Fe2Zn [Cmcm] by ML-DFT-r2SCAN → Re(ε) at 633 nm -4.6
CuPt2Ag4 [R-3m] by ML-DFT-r2SCAN → Re(ε) at 633 nm -9.9
ZrTiGa6 [P4/mmm] by ML-DFT-r2SCAN → Re(ε) at 633 nm -1.4
LaYMg2Al2Ge4 [Amm2] by ML-DFT-r2SCAN → Re(ε) at 633 nm 12.5